Estimates, from a fitted model

Table. ML-estimated volume per atom [Å³].
BiZr₂N₁₀H₃ (space group P2₁/c, no. 14): 12.49
CoTe₃In₃O₂: 24.1
H₂SeO₃.₉₆S₀.₀₄: 11.63
Ca₂MgBi₂H₁₂O₁₂: 10.09
K₄Cu₈IrSe₆O₁₀: 17.83
Mn5Nb4O15: 11.64
CuTi₁.₅₆Fe₀.₄₄S₄: 17.80
Rb₃LiBe₂Xe₂F₁₂: 17.01
KAuTe₄: 33.2
Sr₂MgV₂(H₂O₅)₂: 11.05
NaCu2: 16.01
CoSbTe₂: 24.3
ScOAl: 13.88
K₃Li₃Sc₂Br₁₂ (space group Ia3̄d, no. 230): 30.3
ErH₅C₄SF₂O₇: 11.11
YbCo₂Pb: 17.23